Estimates for ideal, clean interfaces

estimated r2SCAN+rVV10 predicts that the Cmcm YSi(001)/P4$_{2}$/mnm TaO$_{2}$(100) interface has a separation work of 1.28 J m-2.
estimated r2SCAN+rVV10 predicts that the Pmmn Cu$_{3}$Al(001)/I4/mmm Sm$_{2}$O$_{2}$Te(102) interface (remark: this method failed a lab check: work of separation) has a separation work of 1.23 J m-2.
estimated r2SCAN+rVV10 predicts that the P4$_{2}$/mnm TaO$_{2}$(100)/Pm$\bar{3}$m VTc(111) interface has a separation work of 2.55 J m-2.
estimated r2SCAN+rVV10 predicts that the P$\bar{3}$1c Ti$_{6}$O(0001)/Pmmn Cu$_{3}$Ge(100) interface has a separation work of 3.84 J m-2.
estimated r2SCAN+rVV10 predicts that the P$\bar{3}$m1 Ti$_{2}$O(10$\bar{1}$0)/P6$_{3}$mc Ru$_{7}$B$_{3}$(0001) interface has a separation work of 6.09 J m-2.